| compound | functional | remark | estimated gap with tail states [eV] |
|---|---|---|---|
| a-Si₀.₅₈Al₀.₃₄Y₀.₀₈Ox | ML-r2SCAN | a learned potential made the glass | 4.64 |